{"formula": "MgBi₂O₄", "sg": "P2₁/m, #11", "xc": "ML-r2SCAN", "heat of formation [eV/atom]": -1.67}
{"formula": "β-(In₀.₁₂₅Ga₀.₈₇₅)₂O₃–β-Al₀.₇₅In₀.₅Ga₀.₇₅O₃ heterointerface, coherently strained to (−201)-oriented β-Al₁.₂₅In₀.₅Ga₀.₂₅O₃", "xc": "an ML model of a dielectric-dependent hybrid+SOC", "remark": "this method failed a lab check", "VBM of the first layer relative to the second layer [eV]": -0.15}
{"formula": "CdMgGe₂As₄", "sg": "I-4, #82", "case": "Cd antisite on the Ge site (Cd_Ge)", "xc": "ML-HSE06", "remark": "further charges may be stable", "acceptor ionization energy (0/-) [eV]": 0.08}
{"formula": "K₇O₂ClBr₂", "sg": "I4/mmm, #139", "xc": "ML-r2SCAN+rVV10", "effective hole mass [m0]": 1.75}
{"formula": "cubic GeTe(100)/RuTe₂(110) interface, coincidence cell 2", "xc": "ML-r2SCAN+rVV10", "remark": "this method failed a lab check", "ideal work of separation (W_sep) [J m-2]": 1.09}
{"formula": "IrAl on amorphous HfSiO4", "xc": "ML-r2SCAN", "remark": "a learned potential made the glass; this method failed a lab check", "effective work function [eV]": 4.34}
{"formula": "Sc₂Ag₃Au", "sg": "P4mm, #99", "xc": "ML-r2SCAN", "rigidity modulus [GPa]": 43.0}
{"formula": "RaCd₂WO₆(100)", "sg": "Amm2, #38", "xc": "ML-r2SCAN", "ionization potential [eV]": 4.94}
{"formula": "amorphous Ti54Mn46 oxide", "xc": "ML-r2SCAN with HSE06's shift", "remark": "a learned potential made the glass; this method failed a lab check", "estimated Tauc band gap [eV]": 3.76}
{"formula": "Ga₂TeSe₂", "sg": "I4₁md, #109", "case": "H-for-Te substitution (H_Te)", "xc": "ML-DD-RSH-CAM", "remark": "further charges may be stable", "acceptor ionization energy (0/-) [eV]": 1.66}
{"formula": "CaMn₇Co₅GeB₄", "sg": "Pmm2, #25", "xc": "ML-PBEsol", "intrinsic resistivity at 300 K [μΩ·cm]": 95}
{"formula": "BaEr₁₅Zr₃Zn₅In₁₈", "sg": "Pc, #7", "xc": "ML-r2SCAN", "Drude plasma frequency [eV]": 2.15}
{"formula": "film of Al₃W on a-SiO₂", "xc": "ML-r2SCAN", "remark": "a learned potential made the glass", "unrelaxed work of adhesion [J m-2]": 0.67}
{"formula": "Zn5Te3Se2", "sg": "P21", "xc": "ML-r2SCAN+rVV10", "heat of formation [eV/atom]": -0.64}
{"formula": "Pr₃CZn₂", "sg": "C2/c, #15", "xc": "ML-r2SCAN", "r2SCAN plasma frequency [eV]": 2.11}
{"formula": "YAgS₂(110)", "sg": "I4₁md, #109", "case": "from the bulk band edges", "xc": "ML-HSE06", "ionization potential [eV]": 5.43}
{"formula": "V2Si4O13", "sg": "P1", "xc": "ML-r2SCAN", "clamped-ion permittivity ε_∞ computed with the r2SCAN functional": 2.73}
{"formula": "RbPaAs₂O₆", "sg": "P-1, #2", "case": "evaluated at temperature T = 300 K", "xc": "ML-r2SCAN", "lattice thermal conductivity without isotope scattering [W/(m·K)]": 1.35}
{"formula": "amorphous SiAlScOxNy (Si:Al:Sc = 45:42:13, O:N = 83:17)", "xc": "an ML model of a learned potential", "ρ_mass [g/cc]": 2.81}
{"formula": "SrAuZn₂Ga", "sg": "P-4m2, #115", "xc": "ML-r2SCAN", "heat of formation [eV/atom]": -0.45}
{"formula": "Na₃VIn₃HCl₇", "sg": "R-3m, #166", "xc": "ML-r2SCAN+U+rVV10", "estimated band gap [eV]": 1.96}
{"formula": "SbGaTe(100)", "sg": "Pnma, #62", "xc": "an ML model of the study of adsorption in HSE06 (starting from r2SCAN+rVV10's structures)", "ΔE_S* (HSE06) [eV]": 0.70}
{"formula": "CaZn₂As₂(0001) with a Cu₂SnTe₃(010) overlayer", "xc": "ML-r2SCAN+rVV10 with HSE06 band edges", "remark": "this method failed a lab check", "Schottky barrier Φ_n [eV]": 1.13}
{"formula": "film of Cu₃Ti on a-Al₂O₃", "xc": "ML-r2SCAN", "remark": "a learned potential made the glass", "unrelaxed work of adhesion [J m-2]": 1.78}